Surrogate-model predictions

| formula | symmetry | case | theory | remark | result |
|---|---|---|---|---|---|
| GaN | - | Ni-S pair (Ni_Ga–S_N) | surrogate HSE06 hybrid DFT | shallow levels aren't counted | transition level below conduction band (+1/0) 2.75 eV |
| rutile TiO2 | P4_2/mnm | Ni-Cl pair (Ni_Ti–Cl_i) | ML-predicted HSE06 hybrid DFT | shallow levels aren't counted | transition level below conduction band (0/-1) 2.45 eV |
| monoclinic ZrO2 | - | Lu-vacancy pair (Lu_Zr–V_Zr) | estimated HSE06 hybrid DFT | shallow levels aren't counted | transition level below conduction band (-3/-5) 2.94 eV |